Machine-learning estimates, not calculations

Li(111) [Im3̄m]/Pd₅B₂(201) [C2/c] junction; surrogate r²SCAN+rVV10; work of separation 2.82 J/m^2